| formula | symmetry | functional | highest infrared-active longitudinal optical mode frequency [cm⁻¹] |
|---|---|---|---|
| SrV2O6 | C2/c | ML-r2SCAN | 1038 |
| CaZr(PO4)2 | C2/m | ML-r2SCAN | 1239 |
| Ba7BrClF12 | P-6 | ML-r²SCAN and HSE06 | 359 |
| Ga2Si2Sn2GeSe7 | P-1 | ML-r2SCAN | 450 |
| TlAg7Mo3Se13 | I-42m | ML-r²SCAN and r²SCAN+rVV10 | 321 |
| BaErAgS3 | Cmcm | ML-r²SCAN+rVV10 and r²SCAN | 298 |
| Be2Ga2O5 | Ima2 | ML-r2SCAN | 1027 |
| NiSn(AlO3)2 | R-3 | ML-r²SCAN+U and HSE06 | 793 |